ML-r2SCAN gives LaTaCu (space group No. 129) an absorptive part ε_2 of the complex permittivity for 633 nm light of 22.8.

ML-r2SCAN predicts that Fe4Ni7Rh (space group No. 2) has an absorptive part ε_2 of the complex permittivity for 633 nm light of 28.7.

ML-r2SCAN gives InFeP (space group No. 189) an absorptive part ε_2 of the complex permittivity for 633 nm light of 24.1.

ML-r2SCAN predicts that MgAu5Al6 (space group No. 65) has an absorptive part ε_2 of the complex permittivity for 633 nm light of 20.9.

ML-r2SCAN predicts that Sr2Ni2P (space group C2/c) has an absorptive part ε_2 of the complex permittivity for 633 nm light of 13.7.

ML-r2SCAN predicts that SrLaNi4 (space group F-43m) has an absorptive part ε_2 of the complex permittivity for 633 nm light of 19.6.

ML-r2SCAN gives Ag2Au3Zn8 (space group No. 12) an absorptive part ε_2 of the complex permittivity for 633 nm light of 17.5.

ML-r2SCAN predicts that Zr7TaAl4Ir12 (space group No. 123) has an absorptive part ε_2 of the complex permittivity for 633 nm light of 18.7.

ML-r2SCAN gives HfIr4Zn3 (space group No. 139) an absorptive part ε_2 of the complex permittivity for 633 nm light of 16.8.

ML-r2SCAN gives LaZn7 (space group Fm-3m) an absorptive part ε_2 of the complex permittivity for 633 nm light of 23.4.

ML-r2SCAN predicts that PdNi2 (space group No. 194) has an absorptive part ε_2 of the complex permittivity for 633 nm light of 21.0.

ML-r2SCAN predicts that Ge3Mo (space group No. 123) has an absorptive part ε_2 of the complex permittivity for 633 nm light of 28.1.

ML-r2SCAN gives HfTi3Ru2 (space group No. 83) an absorptive part ε_2 of the complex permittivity for 633 nm light of 32.1.

ML-r2SCAN gives Sc2BiS (space group No. 160) an absorptive part ε_2 of the complex permittivity for 633 nm light of 18.4.

ML-r2SCAN predicts that Ba5LaSi6 (space group No. 62) has an absorptive part ε_2 of the complex permittivity for 633 nm light of 12.0.

ML-r2SCAN+rVV10 gives TiRu5Si4 (space group No. 123) an absorptive part ε_2 of the complex permittivity for 633 nm light of 14.4.